At the ML-DFT (r2SCAN) level, rhombohedral YLa$_3$S$_6$ in R$\bar{3}$ shows a mean linear thermal expansion at 300 K of 7 ppm/K. According to ML-DFT (r2SCAN), LiLa(CO3)2 in C2/c has a mean linear thermal expansion at 300 K of 12 ppm/K. At the ML-DFT (r2SCAN) level, cubic Mn$_3$MoN in Pm$\bar{3}$m shows a mean linear thermal expansion at 300 K of 10 ppm/K. At the ML-r2SCAN, quasi-harmonic to first order level, tetragonal ZnMn$_4$B in P4/mcc shows a mean linear thermal expansion at 300 K by r2SCAN of 15 10⁻⁶/K. According to ML-r2SCAN, quasi-harmonic to first order, orthorhombic Ta$_5$N$_3$ in Cmc2$_1$ has a mean linear thermal expansion at 300 K by r2SCAN of 5 10⁻⁶/K. At the ML-DFT (r2SCAN) level, hexagonal Nb$_3$Se$_4$ in P6$_3$/m shows a mean linear thermal expansion at 300 K of 9 ppm/K. At the ML-DFT (r2SCAN) level, cubic Bi$_4$AgBa$_3$O$_{12}$ in Im$\bar{3}$m shows a mean linear thermal expansion at 300 K of 13 ppm/K. At the ML-DFT (r2SCAN) level, tetragonal Au$_9$Zr$_7$ in I$\bar{4}$m2 shows a mean linear thermal expansion at 300 K of 10 ppm/K. At the ML-DFT (r2SCAN) level, orthorhombic YLuO$_3$ in Ibca shows a mean linear thermal expansion at 300 K of 7 ppm/K. At the ML-r2SCAN, quasi-harmonic to first order level, Nb5N2 in P21212 shows a mean linear thermal expansion at 300 K by r2SCAN of 5 10⁻⁶/K. At the ML-r2SCAN, quasi-harmonic to first order level, Hf9Nb7Zn3Cu3Ge6 in R-3m shows a mean linear thermal expansion at 300 K by r2SCAN of 8 10⁻⁶/K. According to ML-r2SCAN, quasi-harmonic to first order, Rb2NaLaF6 in Fm-3m has a mean linear thermal expansion at 300 K by r2SCAN of 28 10⁻⁶/K. At the ML-DFT (r2SCAN) level, orthorhombic Nb$_2$SnO$_7$ in Cmmm shows a mean linear thermal expansion at 300 K of 4 ppm/K. According to ML-DFT (r2SCAN), hexagonal GaNb$_2$C in P6$_3$/mmc has a mean linear thermal expansion at 300 K of 7 ppm/K. According to ML-DFT (r2SCAN), rhombohedral Lu$_4$Sr$_3$O$_9$ in R3 has a mean linear thermal expansion at 300 K of 8 ppm/K. According to ML-r2SCAN, quasi-harmonic to first order, trigonal HgCr$_2$Zn$_4$BaS$_9$ in P3m1 has a mean linear thermal expansion at 300 K by r2SCAN of 9 10⁻⁶/K. At the ML-DFT (r2SCAN) level, orthorhombic Al$_2$ScMg$_3$C$_2$ in Immm shows a mean linear thermal expansion at 300 K of 12 ppm/K. According to ML-r2SCAN, quasi-harmonic to first order, Nb2Sb2WO13 in P1 has a mean linear thermal expansion at 300 K by r2SCAN of 5 10⁻⁶/K. According to ML-r2SCAN, quasi-harmonic to first order, trigonal Hf$_2$PNSe in P$\bar{3}$m1 has a mean linear thermal expansion at 300 K by r2SCAN of 8 10⁻⁶/K. At the ML-r2SCAN, quasi-harmonic to first order level, hexagonal Zn$_2$Mo in P6$_2$22 shows a mean linear thermal expansion at 300 K by r2SCAN of 12 10⁻⁶/K. At the ML-DFT (r2SCAN) level, rhombohedral PuLa$_3$K$_4$O$_8$ in R$\bar{3}$m shows a mean linear thermal expansion at 300 K of 15 ppm/K. At the ML-r2SCAN, quasi-harmonic to first order level, monoclinic RuCo$_5$ in C2/m shows a mean linear thermal expansion at 300 K by r2SCAN of 10 10⁻⁶/K. At the ML-r2SCAN, quasi-harmonic to first order level, rhombohedral ordered Sr$_{0.6}$Ca$_{0.4}$ in R$\bar{3}$m shows a mean linear thermal expansion at 300 K by r2SCAN of 20 10⁻⁶/K. According to ML-r2SCAN, quasi-harmonic to first order, trigonal CuLiKPO$_4$ in P3$_2$ has a mean linear thermal expansion at 300 K by r2SCAN of 19 10⁻⁶/K. According to ML-r2SCAN, quasi-harmonic to first order, cubic ordered In$_{0.25}$Ga$_{0.75}$Sb in I$\bar{4}$3m has a mean linear thermal expansion at 300 K by r2SCAN of 7 10⁻⁶/K. At the ML-DFT (r2SCAN) level, Mn2Cu7Sb14Te10 in I41/amd shows a mean linear thermal expansion at 300 K of 13 ppm/K. At the ML-r2SCAN+rVV10 level, tetragonal ordered Sn$_{0.5}$Ge$_{0.5}$S$_2$ in I$\bar{4}$ shows a mean linear thermal expansion at 300 K of 10 ppm/K. According to ML-DFT (r2SCAN), triclinic LiSi$_2$BO$_5$ in P$\bar{1}$ has a mean linear thermal expansion at 300 K of 8 ppm/K. At the ML-DFT (r2SCAN) level, orthorhombic TiHf$_2$N$_2$ in Immm shows a mean linear thermal expansion at 300 K of 6 ppm/K. According to ML-r2SCAN, quasi-harmonic to first order, LaY2ZrGe6Te4 in Pmmn has a mean linear thermal expansion at 300 K by r2SCAN of 13 10⁻⁶/K. According to ML-r2SCAN, quasi-harmonic to first order, orthorhombic Al$_2$Fe$_3$B$_2$ in Cmmm has a mean linear thermal expansion at 300 K by r2SCAN of 9 10⁻⁶/K. At the ML-r2SCAN, quasi-harmonic to first order level, Sr6Mg23Cd in Fm-3m shows a mean linear thermal expansion at 300 K by r2SCAN of 19 10⁻⁶/K.